Estimated by a model fitted to DFT

* aluminum nitride (AlN), lithium incorporated on the aluminum sublattice neighboring iron incorporated on the aluminum sublattice (LiAl–FeAl): ML-HSE06 hybrid DFT binding energy (positive if they attract) (Fe_Al(-1) + Li_Al(-2) → Fe_Al–Li_Al(-3)) -1.01 eV
* zincblende SiGe, silicon vacancy neighboring palladium incorporated on the germanium sublattice (VSi–PdGe), an ordered alloy: estimated HSE06 hybrid DFT binding energy (positive if they attract) (Pd_Ge(-1) + v_Si(-1) → Pd_Ge–v_Si(-2)) 1.68 eV
* ZnTe (F-43m), Cl on Te's site next to La on Zn's site: surrogate HSE06 hybrid DFT binding energy (positive if they attract) (Cl_Te(-1) + La_Zn(+1) → Cl_Te–La_Zn(0)) 1.02 eV
* alpha-SnO (P4/nmm), Fe on Sn's site next to W on Sn's site: ML-predicted HSE06 hybrid DFT binding energy (positive if they attract) (Fe_Sn(0) + W_Sn(+2) → Fe_Sn–W_Sn(+2)) 0.13 eV
* zincblende boron nitride, titanium incorporated on the boron sublattice neighboring carbon incorporated on the boron sublattice (TiB–CB): ML-HSE06 hybrid DFT binding energy (positive if they attract) (C_B(-1) + Ti_B(0) → C_B–Ti_B(-1)) 1.62 eV
* α-quartz germania (P3₁21), sodium incorporated on the germanium sublattice neighboring gallium incorporated on the oxygen sublattice (NaGe–GaO): surrogate HSE06 hybrid DFT binding energy (positive if they attract) (Ga_O(+1) + Na_Ge(-2) → Ga_O–Na_Ge(-1)) 4.98 eV
* InGaZnO₄ (No. 10), potassium at the zinc position adjacent to sulfur at the oxygen position, an ordered alloy: ML-HSE06 hybrid DFT binding energy (positive if they attract) (K_Zn(-1) + S_O(+2) → K_Zn–S_O(+1)) 1.35 eV
* 4H-SiC (P63mc), Al on Si's site next to interstitial N: ML-predicted HSE06 hybrid DFT binding energy (positive if they attract) (Al_Si(0) + N_i(+1) → Al_Si–N_i(+1)) 1.39 eV
* diamond (carbon), copper in an interstitial position neighboring oxygen at a substitutional site (Cuᵢ–O_C): ML-HSE06 hybrid DFT binding energy (positive if they attract) (between neutral defects) 3.38 eV
* 2H-molybdenum disulphide, hydrogen in an interstitial position neighboring strontium incorporated on the molybdenum sublattice (Hᵢ–Sr_Mo): surrogate HSE06 hybrid DFT binding energy (positive if they attract) (Sr_Mo(0) + H_i(+1) → Sr_Mo–H_i(+1)) 0.84 eV
* zinc-blende GaAs (F-43m), Li on Ga's site next to W on Ga's site: ML-estimated HSE06 hybrid DFT binding energy (positive if they attract) (Li_Ga(-1) + W_Ga(+2) → Li_Ga–W_Ga(+1)) 1.46 eV
* beta-Ga2O3 (C2/m), F on O's site next to Mo on Ga's site: ML-predicted HSE06 hybrid DFT binding energy (positive if they attract) (F_O(+1) + Mo_Ga(0) → F_O–Mo_Ga(+1)) 0.07 eV
* Si2N2O (Cmc21), Ga on Si's site next to Zn on Si's site: ML-HSE06 hybrid DFT binding energy (positive if they attract) (Fermi level at mid-gap) -1.51 eV
* zinc-blende InP (F-43m), S on P's site next to interstitial Cr: ML-predicted HSE06 hybrid DFT binding energy (positive if they attract) (between neutral defects) 0.13 eV
* β-silicon nitride, lithium incorporated on the silicon sublattice neighboring iodine incorporated on the nitrogen sublattice (LiSi–IN): estimated HSE06 hybrid DFT binding energy (positive if they attract) (between neutral defects) 8.34 eV
* bixbyite indium(III) oxide (Ia3̄), fluorine incorporated on the oxygen sublattice neighboring beryllium incorporated on the indium sublattice (FO–BeIn): surrogate HSE06 hybrid DFT binding energy (positive if they attract) (between neutral defects) 2.36 eV
* wurtzite GaN (P63mc), Hf on Ga's site next to interstitial Ga: ML-HSE06 hybrid DFT binding energy (positive if they attract) (Fermi level at mid-gap) -0.89 eV
* germanium (Ge), chlorine in an interstitial position neighboring iodine at a substitutional site (Clᵢ–I_Ge): estimated HSE06 hybrid DFT binding energy (positive if they attract) (Fermi level at the valence band's top) 0.12 eV
* monoclinic zirconium dioxide (P2₁/c), niobium incorporated on the zirconium sublattice neighboring beryllium incorporated on the zirconium sublattice (NbZr–BeZr): ML-predicted HSE06 hybrid DFT binding energy (positive if they attract) (Fermi level at the host's own trapped hole's level) -0.01 eV
* aluminum arsenide (AlAs), selenium incorporated on the arsenic sublattice neighboring molybdenum incorporated on the aluminum sublattice (SeAs–MoAl): ML-HSE06 hybrid DFT binding energy (positive if they attract) (between neutral defects) 1.17 eV
* HZO (HfZrO₄) (Pc), silicon incorporated on the zirconium sublattice neighboring lithium incorporated on the zirconium sublattice (SiZr–LiZr), an ordered alloy: estimated HSE06 hybrid DFT binding energy (positive if they attract) (Li_Zr(-1) + Si_Zr(0) → Li_Zr–Si_Zr(-1)) 1.22 eV
* wurtzite ZnO, K at the Zn position adjacent to Re at the Zn position: ML-estimated HSE06 hybrid DFT binding energy (positive if they attract) (K_Zn(-1) + Re_Zn(+1) → K_Zn–Re_Zn(0)) 0.56 eV
* baddeleyite-type hafnia, oxygen-on-hafnium antisite neighboring lanthanum incorporated on the hafnium sublattice (OHf–LaHf): surrogate HSE06 hybrid DFT binding energy (positive if they attract) (La_Hf(-1) + O_Hf(+2) → La_Hf–O_Hf(+1)) 1.49 eV
* silicon (Si), arsenic at a substitutional site neighboring silver at a substitutional site (AsSi–AgSi): ML-predicted HSE06 hybrid DFT binding energy (positive if they attract) (Ag_Si(0) + As_Si(+1) → Ag_Si–As_Si(+1)) 0.59 eV
* anatase titanium dioxide (I4₁/amd), titanium vacancy neighboring silver incorporated on the titanium sublattice (VTi–AgTi): ML-HSE06 hybrid DFT binding energy (positive if they attract) (Fermi level at the host's own trapped hole's level) 1.07 eV
* rutile tin dioxide (P4₂/mnm), carbon in an interstitial position neighboring phosphorus incorporated on the tin sublattice (Cᵢ–P_Sn): ML-predicted HSE06 hybrid DFT binding energy (positive if they attract) (P_Sn(+1) + C_i(0) → P_Sn–C_i(+1)) 1.72 eV
* ceria (cerium dioxide), hydrogen in an interstitial position neighboring carbon in an interstitial position (Hᵢ–Cᵢ): ML-HSE06 hybrid DFT binding energy (positive if they attract) (C_i(0) + H_i(+1) → C_i–H_i(+1)) 0.9 eV
* zircon-type hafnium silicate, potassium in an interstitial position neighboring aluminum incorporated on the silicon sublattice (Kᵢ–Al_Si): surrogate HSE06 hybrid DFT binding energy (positive if they attract) (between neutral defects) 6.84 eV
* A-type lanthana, potassium in an interstitial position neighboring nitrogen incorporated on the oxygen sublattice (Kᵢ–N_O): estimated HSE06 hybrid DFT binding energy (positive if they attract) (between neutral defects) 3.16 eV
* magnesium oxide (MgO), nitrogen incorporated on the oxygen sublattice neighboring silver incorporated on the magnesium sublattice (NO–AgMg): ML-estimated HSE06 hybrid DFT binding energy (positive if they attract) (between neutral defects) 0.76 eV
* zinc-blende ZnS (F-43m), In on Zn's site next to interstitial K: estimated HSE06 hybrid DFT binding energy (positive if they attract) (In_Zn(+1) + K_i(+1) → In_Zn–K_i(+2)) -0.31 eV
* alpha-Al2O3 (R-3c), Sn on Al's site next to Sn on Al's site: ML-predicted HSE06 hybrid DFT binding energy (positive if they attract) (Fermi level at the conduction band's bottom) 0.12 eV